Machine-learning estimates.

[ML-r²SCAN+rVV10 shifted to the HSE06 gap] hafnium sulfate [C2/m]: linear absorption coefficient (direct transitions, 589 nm) = 0 per μm
[ML-r²SCAN+rVV10 shifted to the HSE06 gap] C24H34O2Ga2 [P-1]: birefringence in the long-wavelength limit = 0.22
[ML-r²SCAN+rVV10] In36As21S22 [Pmm2]: vibrational Helmholtz free energy at 1000 K = -433 meV/atom
[ML-r²SCAN+rVV10] MnC12N4H8Se2Cl2 [P-1]: vibrational Helmholtz free energy at 100 K = 172 meV/atom